1. Sc$_{2}$W$_{3}$Mo (space group Cmmm, No. 65): ML-r2SCAN Drude plasma energy (maximum over directions) 4.87 eV
2. Ni5CoGa2 (space group Pbam): ML-r2SCAN Drude plasma energy (maximum over directions) 3.68 eV
3. Zr$_{2}$Ni$_{9}$In (space group C2, No. 5): ML-r2SCAN Drude plasma energy (maximum over directions) 2.74 eV
4. La$_{3}$Ti$_{4}$Al$_{16}$Cu$_{2}$Ni$_{9}$ (space group Pmmm, No. 47): ML-r2SCAN Drude plasma energy (maximum over directions) 3.75 eV